ML estimates for real and hypothetical materials (not first-principles results)

Formula & Theory & Remark & Estimated Tauc band gap [eV] \\
\hline
amorphous Ta30Te40S30 & ML-r2SCAN with HSE06's shift & a learned potential made the glass; this method failed a lab check & 1.45 \\
amorphous Zr90Sc10 oxide & ML-r2SCAN with HSE06's shift & a learned potential made the glass; this method failed a lab check & 5.08 \\
amorphous Al0.63Mg0.19Si0.18O1.5 & ML-r2SCAN with HSE06's shift & a learned potential made the glass; this method failed a lab check & 5.55 \\
amorphous B56Co44 oxynitride with 50% N & ML-r2SCAN with HSE06's shift & a learned potential made the glass; this method failed a lab check & 3.44 \\
amorphous Zr0.46Nb0.3La0.24O2.03 & ML-r2SCAN with HSE06's shift & a learned potential made the glass; this method failed a lab check & 4.56 \\
amorphous S0.59Y0.27Sn0.14 & ML-r2SCAN with HSE06's shift & a learned potential made the glass; this method failed a lab check & 2.12 \\
amorphous Se85Ti15 oxide & ML-r2SCAN with HSE06's shift & a learned potential made the glass; this method failed a lab check & 4.03 \\
amorphous silicon aluminum oxynitride (Si0.55Al0.45O1.645N0.087) & ML-r2SCAN with HSE06's shift & a learned potential made the glass; this method failed a lab check & 6.15 \\
amorphous S0.68Sb0.27Ge0.05 & ML-r2SCAN with HSE06's shift & a learned potential made the glass; this method failed a lab check & 1.92 \\
amorphous AlBiOx (Al:Bi = 70:30) & ML-r2SCAN with HSE06's shift & a learned potential made the glass; this method failed a lab check & 3.97 \\
amorphous zirconium barium oxynitride (Zr0.95Ba0.05O0.688N0.841) & ML-r2SCAN with HSE06's shift & a learned potential made the glass; this method failed a lab check & 2.89 \\
amorphous Si0.53Ca0.34Zr0.13O1.66 & ML-r2SCAN with HSE06's shift & a learned potential made the glass; this method failed a lab check & 5.86 \\